Approximate values: calculated results with some random noise added.

What does approximate hybrid DFT (HSE06) give for the binding energy (positive if they attract) (between neutral defects) of a defect pair of titanium-site aluminum and an oxygen vacancy in rutile titania (P4₂/mnm) (remark: sensitive to the host's soft mode)? 2.6 eV.
Based on approximate hybrid DFT (HSE06), the binding energy (positive if they attract) (between neutral defects) for a defect pair of nitrogen-site phosphorus and an interstitial lithium atom in wurtzite gallium(III) nitride is estimated at 0.4 eV.
Evaluating the binding energy (positive if they attract) (between neutral defects) for a defect pair of a nitrogen vacancy and an interstitial hydrogen atom in hexagonal boron nitride with approximate hybrid DFT (HSE06) gives about 4.4 eV.
The approximate hybrid DFT (HSE06) result for the binding energy (positive if they attract) (between neutral defects) of a defect pair of tellurium-site fluorine and a cadmium vacancy in zinc-blende cadmium(II) telluride (F-43m) is about 2.02 eV.
Approximate hybrid DFT (HSE06) puts the binding energy (positive if they attract) (between neutral defects) for Mg on Hf's site next to Si on Hf's site in monoclinic HfO2 (P21/c) (remark: the host may rearrange around Mg_Hf–Si_Hf(0)) at about 1.15 eV.
The approximate hybrid DFT (HSE06) functional places the binding energy (positive if they attract) (between neutral defects) for Sc on Hf's site next to a vacancy of O in HfZrO4 (Pc, an ordered alloy) at about 3.54 eV.
The predicted binding energy (positive if they attract) (between neutral defects) for a defect pair of tungsten-site molybdenum and a tungsten vacancy in 2H-tungsten(IV) selenide, using approximate hybrid DFT (HSE06), is 0.02 eV.
The entry for Ga on Si's site next to interstitial C in diamond cubic Si (Fd-3m) records the approximate hybrid DFT (HSE06) binding energy (positive if they attract) (between neutral defects) as about 1.2 eV.
Result for a defect pair of silicon-site arsenic and silicon-site germanium in 4H-carborundum, approximate hybrid DFT (HSE06) level, binding energy (positive if they attract) (between neutral defects): 0.23 eV.
For a defect pair of a nitrogen vacancy and a silicon vacancy in β-trisilicon tetranitride (P6₃/m) (remark: v_Si can rearrange into a lower defect), the binding energy (positive if they attract) (between neutral defects) at the approximate hybrid DFT (HSE06) level of theory is about 5.59 eV.
With exchange and correlation described by approximate hybrid DFT (HSE06), the binding energy (positive if they attract) (between neutral defects) for a defect pair of an interstitial hydrogen atom and an interstitial oxygen atom in diamond cubic elemental silicon (Fd-3m) is 0.0 eV.
System: a defect pair of arsenic-site oxygen and a gallium vacancy in zinc-blende gallium(III) arsenide (remark: v_Ga can rearrange into a lower defect); functional: approximate hybrid DFT (HSE06); binding energy (positive if they attract) (between neutral defects): 2.63 eV.
